These calculated values have been blurred a little, so none is exact.

The short answer is that the approximate HSE06 segregation energy E_seg from the Si0.5Ge0.5 interior for the Si0.5Ge0.5/Si(111) heterostructure with an interfacial Ge or Si atom replaced by In (incorporated dose: 1.95x10^14 at/cm2) (remark: the alloy is an ordered stand-in) is 0.02 eV.
Estimated segregation energy E_seg from the Si0.5Ge0.5 interior for Mg in place of Ge or Si at the interface of Si0.5Ge0.5 on Ge(001) (0.78×10¹⁴ per cm²) (remark: the alloy is an ordered stand-in) (approximate r2SCAN): about -0.4 eV.
Turning to Sb in place of Ge or Si at the interface of Si0.5Ge0.5 on Si(111) (1.95×10¹⁴ per cm²) (remark: the alloy is an ordered stand-in), the approximate HSE06 segregation energy from bulk Si amounts to about -0.04 eV.
Going by approximate r2SCAN, the segregation energy from bulk Ge for F in an interfacial interstitial site of the Ge-on-Si(001) heterostructure (incorporated dose: 1.69x10^14 at/cm2) should be about -0.06 eV.
For Cl_i at the GaAs/Ge(110) heterointerface (incorporated dose: 1.46x10^14 at/cm2), the segregation energy from bulk Ge expected from approximate r2SCAN is -0.45 eV.
